Surrogate-model predictions

formula; symmetry; case; theory; remark; result
low quartz (silicon dioxide); -; Cu–Ga defect pair (Cu_{Si}–Ga_{Si}); estimated HSE; -; binding energy (positive if they attract) (Fermi level at the conduction band's bottom) -2.14 eV
bixbyite indium sesquioxide; No. 206; B–C defect pair (B_{In}–C_{In}); ML-HSE; -; binding energy (positive if they attract) (B_In(0) + C_In(+1) → B_In–C_In(+1)) 0.72 eV
zinc(II) selenide (ZnSe); -; migration of the C_{Se}–V_{Se} pair, q = -2; ML-predicted r²SCAN; -; migration barrier 2.28 eV
monoclinic zirconium oxide; No. 14; Hf–Cu defect pair (Hf_{Zr}–Cu_{i}); ML-estimated HSE; -; binding energy (positive if they attract) (Hf_Zr(0) + Cu_i(+2) → Hf_Zr–Cu_i(+2)) 0 eV
3C-carborundum; -; interstitial In diffusion, q = +1; surrogate r²SCAN; -; migration barrier 2.31 eV
fluorite-type calcium difluoride; -; interstitial Sb diffusion, q = -1; ML-predicted HSE; -; migration barrier 0.69 eV
zincblende zinc(II) sulfide; No. 216; Hf–Cl defect pair (Hf_{Zn}–Cl_{i}); ML-predicted HSE; shallow levels aren't counted; transition level above valence band (+3/+2) 0.18 eV
monoclinic gallia; -; Be–Sr defect pair (Be_{Ga}–Sr_{Ga}); ML-HSE; -; binding energy (positive if they attract) (between neutral defects) 1.29 eV
aluminium nitride (AlN); -; Se–Si defect pair (Se_{N}–Si_{Al}); estimated HSE; shallow levels aren't counted; transition level above valence band (+2/+1) 4.23 eV
zircon-type ZrSiO4; -; migration of the N_{O}–V_{O} pair, q = +3; ML-estimated r²SCAN; -; migration barrier 2.15 eV
cubic boron monoarsenide; -; O–vacancy defect pair (O_{As}–V_{B}); ML-estimated HSE; -; binding energy (positive if they attract) (O_As(0) + v_B(-2) → O_As–v_B(-2)) 2.46 eV
sinoite (disilicon dinitride oxide); -; Al–Sc defect pair (Al_{Si}–Sc_{Si}); surrogate HSE; shallow levels aren't counted; transition level above valence band (0/-1) 0.93 eV